Surrogate-model predictions

P63/mcm Zr5Si3(10-10) on P21/c LaTaO4(100) was studied in surrogate r2SCAN+rVV10 (remark: this method failed a lab check: work of separation), where its interfacial work of separation equals 2.04 J/m^2.
Within surrogate r2SCAN+rVV10, MoP(10-10)/LaInO3(100) (remark: this method failed a lab check: work of separation) is found to have an interfacial work of separation of 1.36 J/m^2.
Within surrogate r2SCAN+rVV10, Fm-3m Rh2P(111) on Cmcm BaZnOS(001) (remark: this method failed a lab check: work of separation) is found to have an interfacial work of separation of 0.82 J/m^2.
Within surrogate r2SCAN+rVV10, KF(100)/rhombohedral CuAlO2(01-12) is found to have an interfacial work of separation of 0.61 J/m^2.
Within surrogate r2SCAN+rVV10, P63/mmc PtSn(10-10) on P-6m2 TaN(10-10) is found to have an interfacial work of separation of 1.1 J/m^2.
Within surrogate r2SCAN+rVV10, Fd-3m YPt2(110) on P63/mmc Ti2AlN(0001) is found to have an interfacial work of separation of 4.55 J/m^2.
MnIr(110)/ScPdSb(110) was studied in surrogate r2SCAN+rVV10 (remark: this method failed a lab check: work of separation), where its interfacial work of separation equals 3.13 J/m^2.
LuRh2(100)/Pd7Se4(100) was studied in surrogate r2SCAN+rVV10, where its interfacial work of separation equals 3.81 J/m^2.
Within surrogate r2SCAN+rVV10, P4/mmm TaRu(101) on P6/mmm TaB2(10-12) is found to have an interfacial work of separation of 4.36 J/m^2.
Within surrogate r2SCAN+rVV10, Pm-3m TmTl(111) on Fm-3m Na2Se(111) (remark: this method failed a lab check: work of separation) is found to have an interfacial work of separation of 0.66 J/m^2.
SmRh(100)/Rb2PtCl6(111) was studied in surrogate r2SCAN+rVV10 (remark: this method failed a lab check: work of separation), where its interfacial work of separation equals 1.93 J/m^2.
RbSmSe2(0001)/CuInTe2(110) was studied in surrogate r2SCAN+rVV10, where its interfacial work of separation equals 0.28 J/m^2.